# Neural-network predictions for possibly hypothetical materials (not simulated directly)

compound & space group & functional & bulk modulus [GPa] \\
\hline
tetragonal CsP$_3$Zn$_4$ & P4/mmm & ML-r2SCAN+rVV10 & 46.1 \\
rhombohedral Pd$_6$SrTa & R$\bar{3}$m & ML-r2SCAN & 129 \\